# Estimates from a network trained on simulations for real and hypothetical materials (not first-principles results)

Calculations on hexagonal Ir3ScB2 in P6/mmm with ML-r²SCAN yield an ε_1 at 633 nm of 10.
Calculations on tetragonal InCu2Sc3 in P4/mmm with ML-r²SCAN yield an ε_1 at 633 nm of 0.
Calculations on tetragonal Pt3Os6Re2TiZr2 in P4mm with ML-r²SCAN yield an ε_1 at 633 nm of 8.
With ML-r²SCAN, we obtain for hexagonal Li3TaBa in P63/mmc an ε_1 at 633 nm of -4.
Calculations on ZrLa2Ru in C2/m with ML-r²SCAN yield an ε_1 at 633 nm of -1.
With ML-r²SCAN, we obtain for monoclinic Li4Pt2La3 in C2/m an ε_1 at 633 nm of -8.
With ML-r²SCAN, we obtain for cubic Cu21C6Sb2 in Fm-3m an ε_1 at 633 nm of -1.
Calculations on tetragonal Au9Pt2Pd in P4/mmm with ML-r²SCAN yield an ε_1 at 633 nm of -8.
Calculations on rhombohedral Pd6Sc2P in R-3m with ML-r²SCAN yield an ε_1 at 633 nm of 4.
With ML-r2SCAN+rVV10, we obtain for monoclinic Ag2TeS2 in C2/m an ε_1 at 633 nm of 8.
With ML-r²SCAN, we obtain for tetragonal Ru2Zr3Y in P4mm an ε_1 at 633 nm of 3.
With ML-r²SCAN, we obtain for hexagonal Zr6MgP4 in P-6m2 an ε_1 at 633 nm of 0.
With ML-r²SCAN, we obtain for orthorhombic Cu5PtHf6 in Cmmm an ε_1 at 633 nm of -5.
With ML-r²SCAN, we obtain for Au3Ru3GeSi2 in P-62m an ε_1 at 633 nm of 4.
Calculations on orthorhombic Zn3Pt2 in Imma with ML-r²SCAN yield an ε_1 at 633 nm of -6.
Calculations on tetragonal Ru3PdCr2La6 in P-42m with ML-r²SCAN yield an ε_1 at 633 nm of 1.
With ML-r²SCAN, we obtain for rhombohedral DyAuFe2 in R-3m an ε_1 at 633 nm of -3.
With ML-r²SCAN, we obtain for Zr3Ni2Sn2Pd3 in C2/m an ε_1 at 633 nm of 8.
With ML-r²SCAN, we obtain for rhombohedral MnGa2Ba in R3m an ε_1 at 633 nm of 1.
Calculations on tetragonal Ir2ErP2 in I4/mmm with ML-r²SCAN yield an ε_1 at 633 nm of 5.
Calculations on orthorhombic Au2YGe in Cmcm with ML-r²SCAN yield an ε_1 at 633 nm of 8.
With ML-r²SCAN, we obtain for tetragonal MgRhGe in P4/nmm an ε_1 at 633 nm of 1.
Calculations on monoclinic Rh7Zr3Si4 in C2/m with ML-r²SCAN yield an ε_1 at 633 nm of 4.
Calculations on monoclinic ZnGa2Mg2 in C2/c with ML-r²SCAN yield an ε_1 at 633 nm of -10.